formula  method  interfacial energy σ [J/m²]
MnSi contact to ZnS(110)  ML-r2SCAN meta-GGA  2.21
Hf contact to SiGe(001)  ML-r2SCAN meta-GGA  -0.95
Zr₂Ga contact to CdTe(001)  ML-r2SCAN meta-GGA  0.05
ScIn₃ contact to H-terminated diamond(110)  ML-r2SCAN meta-GGA  -0.23
TiSi₂ contact to H-terminated diamond(111)  ML-r2SCAN meta-GGA  0.70
TiPdGe contact to 3C-SiC(001)  ML-r2SCAN meta-GGA  1.53
MnSi contact to AlAs(001)  ML-r2SCAN meta-GGA  2.36
ScGa contact to InGaAs₂(110)  ML-r2SCAN meta-GGA  -0.33
Rh₂Si contact to α-Ga₂O₃(0001)  ML-r2SCAN meta-GGA  1.37
PtGe contact to c-BN(001)  ML-r2SCAN meta-GGA  4.64
RhO₂ contact to diamond(111)  ML-r2SCAN meta-GGA  2.37
Pt₅Ga₃ contact to InAlAs₂(110)  ML-r2SCAN meta-GGA  0.42
WSi2 on AlP(110)  ML-r2SCAN meta-GGA  2.02
ZrAs contact to AlGaAs₂(001)  ML-r2SCAN meta-GGA  0.86
ReO₃ contact to ZnO(0001)  ML-r2SCAN meta-GGA  0.70
Sc3CoC4 on SiGe(110)  ML-r2SCAN meta-GGA  0.28